ML estimates for possibly hypothetical materials.

When the Al$_{0.7}$Ta$_{0.3}$O$_{1.54}$N$_{0.17}$/GaN interface is calculated with ML-r2SCAN with hybrid band edges (remark: a learned potential made the glass; this method failed a lab check), the conduction band offset (Al$_{0.7}$Ta$_{0.3}$O$_{1.54}$N$_{0.17}$ relative to GaN) is 1.91 eV.
We ran ML-r2SCAN+rVV10 on 1L-α-In$_2$Se$_3$ (tetrahedral In down) in contact with W(110) and found that its work per unit area to rigidly separate the interface is 5.14 J/m2.
When orthorhombic beryllium titanium arsenide BeTiAs$_2$ in Pca2$_1$ is calculated with ML-HSE, the predicted band-gap energy is 0.00 eV.
When amorphous Zr$_{15.7}$Ta$_{15.1}$O$_{69.2}$ is calculated with ML-r2SCAN with HSE06's shift (remark: a learned potential made the glass; this method failed a lab check), the predicted Tauc gap is 4.79 eV.